Estimates for ideal, clean interfaces

compound & functional & remark & interfacial work of separation [J m⁻²] \\
\hline
Na(110) on HfSi2(111) (C49 structure) & ML-estimated r²SCAN+rVV10 & this method has passed no lab check, and failed one on pairs that react & 1.24 \\
Pm-3m ZrRu(111) on Fm-3m lithium fluoride (100) & ML-estimated r²SCAN+rVV10 & this method failed a lab check: work of separation & 0.64 \\
P4/mmm MnIr(112) on C2/m indium germanate (110) & ML-estimated r²SCAN+rVV10 & this method failed a lab check: work of separation & 1.96 \\
Fd-3m ZrW2(111) on Fm-3m LaMg3(111) & ML-estimated r²SCAN+rVV10 & - & 3.85 \\
P63/mmc MnAs(10-10) on P4/nmm Ta2Se(001) & ML-estimated r²SCAN+rVV10 & - & 0.38 \\
R-3m NaN3(01-12) on R3m GeTe(11-20) & ML-estimated r²SCAN+rVV10 & - & 0.26 \\
Fdd2 Sr3As4(110) on P42/ncm gold(I) iodide (001) & ML-estimated r²SCAN+rVV10 & - & 0.34 \\
C2/c LiTa3O8(010) on Pnma BaI2(001) & ML-estimated r²SCAN+rVV10 & - & 0.69 \\
F-43m gallium arsenide (110) on P21/c Ba3As14(010) & ML-estimated r²SCAN+rVV10 & - & 0.63 \\
Fm-3m lithium telluride (110) on P6322 barium aluminate (0001) & ML-estimated r²SCAN+rVV10 & - & 1.11 \\
Cmcm NaAlF4(010) on Pbcn Rh2O3(010) & ML-estimated r²SCAN+rVV10 & - & 0.45 \\
Pm-3m YAg(110) on Pnma chrome carbide (001) & ML-estimated r²SCAN+rVV10 & - & 3.13 \\
P4/mmm titanium aluminide (110) on Pmna PdP2O6(010) & ML-estimated r²SCAN+rVV10 & this method failed a lab check: work of separation & 1.64 \\
Pnma titanium monosilicide (110) on Fm-3m potassium hydride (100) & ML-estimated r²SCAN+rVV10 & this method failed a lab check: work of separation & 0.95 \\
P3121 IrGe4(10-10) on Fm-3m copper(100) & ML-estimated r²SCAN+rVV10 & - & 2.44 \\
Fm-3m gold(100) on Fd-3m MgCu2(111) & ML-estimated r²SCAN+rVV10 & - & 3.02 \\
I41/amd MoB(001) on Fm-3m PbSe(100) & ML-estimated r²SCAN+rVV10 & this method failed a lab check: work of separation & 1.55 \\
Cmcm YGe3(010) on I4/mcm Ir3Si(110) & ML-estimated r²SCAN+rVV10 & - & 5.03 \\
Ga(010) on RuO2(110) (rutile structure) & ML-estimated r²SCAN+rVV10 & this method has passed no lab check, and failed one on pairs that react & 2.23 \\
Cmcm Zr3AlN(001) on Fm-3m niobium nitride (100) & ML-estimated r²SCAN+rVV10 & - & 2.75 \\
Cmcm Fe3Al2Si4(001) on P6/mmm TaB2(0001) & ML-estimated r²SCAN+rVV10 & - & 4.54 \\
Pm-3m NbO(100) on P-6m2 WN(10-10) & ML-estimated r²SCAN+rVV10 & - & 4.43 \\
I41/a strontium tungstate (001) on Fm-3m holmium nitride (100) & ML-estimated r²SCAN+rVV10 & - & 0.76 \\
Pm-3m PdCu3(111) on P6/mmm iron monostannide (10-10) & ML-estimated r²SCAN+rVV10 & - & 2.64 \\